Output of a DFT surrogate (not simulated directly)

When K2SbAsS4 (space group P2/m) is calculated with ML-r²SCAN+rVV10, the formation energy is -0.73 eV/atom.